Machine-learning estimates, not calculations

Fm-3m La(111) deposited on P2_1/m ZrTe3(001)
functional: estimated r2SCAN+rVV10
separation work: 2.02 J m⁻²

Fm-3m LuS(100) on P6/mmm LaCu2(0001)
functional: estimated r2SCAN+rVV10
separation work: 1.85 J m⁻²

Fm-3m Al(110) on R-3c LaCuO3(11-20)
functional: estimated r2SCAN+rVV10
separation work: 4.54 J m⁻²

Fm-3m Ir(110) deposited on P6/mmm VB2(10-12)
functional: estimated r2SCAN+rVV10
separation work: 5.42 J m⁻²

Im-3m Mo(111) deposited on P4/mmm FeNi(101)
functional: estimated r2SCAN+rVV10
separation work: 4.11 J m⁻²

Pm-3m HfRu(110) deposited on Ibam Ti6Ge5(110)
functional: estimated r2SCAN+rVV10
separation work: 3.62 J m⁻²

P6_3/mmc Os(0001) deposited on Pmc2_1 ScAlN2(110) [wurtzite (10-10)]
functional: estimated r2SCAN+rVV10
remark: this method failed a lab check: work of separation
separation work: 2.57 J m⁻²

P4_2/mnm CrO2(100) deposited on Fm-3m NiO(100)
functional: estimated r2SCAN+rVV10
remark: this method failed a lab check: work of separation
separation work: 1.19 J m⁻²

P4/mmm TiAl(110) deposited on P4/mmm MnAl(001)
functional: estimated r2SCAN+rVV10
separation work: 4.26 J m⁻²

Fm-3m Rh(100) on Pm-3m TbZn(110)
functional: estimated r2SCAN+rVV10
separation work: 4.47 J m⁻²

I-4 Ni3P(110) deposited on P-3m1 Ag2BaS2(10-11)
functional: estimated r2SCAN+rVV10
remark: this method failed a lab check: work of separation
separation work: 1.05 J m⁻²

Fddd TiSi2(010) deposited on Pmc2_1 ScAlN2(010) [wurtzite (10-10)]
functional: estimated r2SCAN+rVV10
remark: this method failed a lab check: work of separation
separation work: 1.96 J m⁻²

Fm-3m HfN(100) on Fm-3m YSb(100)
functional: estimated r2SCAN+rVV10
separation work: 1.36 J m⁻²

Fm-3m Cu(100) deposited on R-3m Ca2AsI(0001)
functional: estimated r2SCAN+rVV10
remark: this method failed a lab check: work of separation
separation work: 0.4 J m⁻²

Fm-3m Rh(111) deposited on Pnma BaBr2(100)
functional: estimated r2SCAN+rVV10
remark: this method failed a lab check: work of separation
separation work: 0.85 J m⁻²

P6/mmm AlB2(0001) deposited on P-3m1 TiSe2(0001)
functional: estimated r2SCAN+rVV10
separation work: 0.83 J m⁻²

I4_1/amd Mo2N(001) deposited on I4/mmm MoSi2(001)
functional: estimated r2SCAN+rVV10
separation work: 3.26 J m⁻²

I4/mmm NbGa3(101) on Fd-3m SrPd2(111)
functional: estimated r2SCAN+rVV10
separation work: 2.35 J m⁻²

Fm-3m Cu(100) on Pnma Na2S5(110)
functional: estimated r2SCAN+rVV10
remark: this method failed a lab check: work of separation
separation work: 1.51 J m⁻²

Fd-3m Mg2GeO4(111) deposited on Pnma SrCO3(001)
functional: estimated r2SCAN+rVV10
separation work: 1.52 J m⁻²

I4/mmm TiH2(101) deposited on P3_121 IrGe4(0001)
functional: estimated r2SCAN+rVV10
separation work: 2.19 J m⁻²

Ba(110) coating on BN(110) (zinc blende type)
functional: estimated r2SCAN+rVV10
remark: this method failed its lab check
ideal work of separation (W_sep): 1.34 J m⁻²

R-3c Zr3O(10-11) deposited on P6/mmm LaZn5(10-10)
functional: estimated r2SCAN+rVV10
separation work: 2.85 J m⁻²

P6_3/mmc Hf2S(0001) deposited on C2/m Ni3Sn4(20-1)
functional: estimated r2SCAN+rVV10
separation work: 3.41 J m⁻²

Pm-3m ScRh3(100) deposited on I4/mmm ZrH2(101)
functional: estimated r2SCAN+rVV10
separation work: 3.83 J m⁻²

P6_422 TaSi2(10-10) deposited on Fm-3m Rh2P(100)
functional: estimated r2SCAN+rVV10
separation work: 5.22 J m⁻²

P6_3/mmc Co(10-10) deposited on Pnma PbCl2(001)
functional: estimated r2SCAN+rVV10
remark: this method failed a lab check: work of separation
separation work: 1.11 J m⁻²

I4/mmm TiAl3(112) deposited on C2/c CaAl4O7(110)
functional: estimated r2SCAN+rVV10
remark: this method failed a lab check: work of separation
separation work: 1.58 J m⁻²

I4/mmm MoSi2(001) deposited on Pca2_1 HfO2(100)
functional: estimated r2SCAN+rVV10
remark: this method failed a lab check: work of separation
separation work: 1.61 J m⁻²

Fe(110) coating on Zr-terminated orthorhombic perovskite-type SrZrO3(010)
functional: estimated r2SCAN+rVV10
remark: this method failed a lab check: a work of adhesion's change between two substrates
ideal work of separation (W_sep): 1.71 J m⁻²

I4/mcm CuAl2(110) deposited on R-3c CaCO3(10-14)
functional: estimated r2SCAN+rVV10
remark: this method failed a lab check: work of separation
separation work: 1.02 J m⁻²

I4/m Ta4N5(100) deposited on I4/mcm Hf2Si(001)
functional: estimated r2SCAN+rVV10
separation work: 3.91 J m⁻²